- Mn [Fm-3m], dilute Ni solute: ML-r²SCAN impurity solution energy relative to its pure element -0.38 eV
- Au [Fm-3m], dilute Ni solute: ML-r²SCAN impurity solution energy relative to its pure element 0.54 eV
- fcc palladium, Sc as a dilute alloying solute: ML-r²SCAN impurity solution energy relative to its pure element -3.69 eV
- V [Pm-3n], dilute Cu solute: ML-r²SCAN impurity solution energy relative to its pure element 0.12 eV
- Ni (nickel) [Fm-3m], Ta as a dilute alloying solute: ML-r²SCAN impurity solution energy relative to its pure element -0.98 eV
- Ca [Fm-3m], dilute S solute: ML-r²SCAN impurity solution energy relative to its pure element -2.88 eV
- Hg [P63/mmc], dilute Se solute: ML-r²SCAN impurity solution energy relative to its pure element 0.05 eV
- As (arsenic) [R-3m], W as a dilute alloying solute: ML-r²SCAN+rVV10 impurity solution energy relative to its pure element 2.35 eV
- bcc niobium, Zr as a dilute alloying solute: ML-r²SCAN impurity solution energy relative to its pure element 0.41 eV
- Ti [P63/mmc], dilute Sr solute: ML-r²SCAN impurity solution energy relative to its pure element 3.34 eV
- Mo [Im-3m], dilute Al solute: ML-r²SCAN impurity solution energy relative to its pure element -0.65 eV
- Ag (silver) [Fm-3m], Cu as a dilute alloying solute: ML-r²SCAN impurity solution energy relative to its pure element 0.42 eV
- bismuth-II, Ba as a dilute alloying solute: ML-r²SCAN+rVV10 impurity solution energy relative to its pure element -1.81 eV
- Sn (tin) [Fd-3m], Ni as a dilute alloying solute: ML-r²SCAN impurity solution energy relative to its pure element 1.28 eV